Machine-learning estimates, not calculations

formula, space group, case, functional, remark, result
alpha-quartz SiO2, P3221, Hf on Si's site next to interstitial N, ML-predicted HSE06 hybrid DFT, shallow levels aren't counted, transition level above valence band (0/-1) 3.76 eV
ferroelectric orthorhombic HfO2, -, Sn_Hf–N_O pair, ML-HSE06 hybrid DFT, shallow levels aren't counted, transition level above valence band (+5/+3) 1.04 eV
4H-SiC, P63mc, Sn on Si's site next to interstitial H, estimated HSE06 hybrid DFT, shallow levels aren't counted, transition level above valence band (+1/-1) 1.81 eV
monoclinic ZrO2, -, N_i–V_O pair, ML-HSE06 hybrid DFT, shallow levels aren't counted, transition level above valence band (+3/+1) 1.78 eV